Estimates from a network trained on simulations (not first-principles results).

With ML-r2SCAN meta-GGA, we obtain for Ca2Cu2Y (space group C2/m, monoclinic) a formation energy of -0.09 eV/atom. Calculations on Tm4U5Ta15Be12B36 (space group P4mm) with ML-r2SCAN meta-GGA yield a formation energy of -0.65 eV/atom. With ML-r2SCAN meta-GGA, we obtain for Ag2Pb3Sb7Cu3S16 (space group P21/m, monoclinic) a formation energy of -0.38 eV/atom. With ML-r2SCAN meta-GGA, we obtain for ScBa5Zn4 (space group P4/mmm) a formation energy of -0.08 eV/atom. Calculations on AuBaH (space group P4/nmm, tetragonal) with ML-r2SCAN meta-GGA yield a formation energy of -0.63 eV/atom. Calculations on HfAg5Mg6 (space group Immm, orthorhombic) with ML-r2SCAN meta-GGA yield a formation energy of -0.10 eV/atom. With ML-r2SCAN meta-GGA, we obtain for V12Nd (space group I-4m2, tetragonal) a formation energy of 0.15 eV/atom. With ML-r2SCAN meta-GGA, we obtain for RhLi3H4 (space group Cmcm, orthorhombic) a formation energy of -0.45 eV/atom.